* BaFe6Ge4Bi3O21 (space group R3, No. 146): ML-r2SCAN+U and HSE06 intensity of the strongest IR band 4095 km/mol